Properties predicted by machine learning for materials that may not exist.

Compound  Functional  n-type Schottky barrier [eV]
Os(0001)/KMgF₃(110) (cubic perovskite structure) interface  ML-r2SCAN+rVV10 with HSE06 band edges  3.7
Zr(0001)/ZnO(101̄0) (wurtzite structure) interface  ML-r2SCAN+rVV10 with HSE06 band edges  -0.3
Mg(0001)/SrO-ended SrTiO₃(001) (cubic perovskite structure) interface  ML-r2SCAN+rVV10 with HSE06 band edges  0.2
Ga(010)/Al-ended LiAlO₂(101) (γ-LiAlO2 structure) interface  ML-r2SCAN+rVV10 with HSE06 band edges  2.9
Ni(111)/PbO(001) (litharge structure) interface  ML-r2SCAN+rVV10 with HSE06 band edges  0.7
La(001)/LaGaO₃(010) (orthorhombic perovskite structure) interface  ML-r2SCAN+rVV10 with HSE06 band edges  1.7
Pt(001)/Li₃PO₄(010) (lithiophosphate structure) interface  ML-r2SCAN+rVV10 with HSE06 band edges  4.9
CoAl(110)/ZnTiO₃(0001) (ilmenite structure) interface  ML-r2SCAN+rVV10 with HSE06 band edges  1.6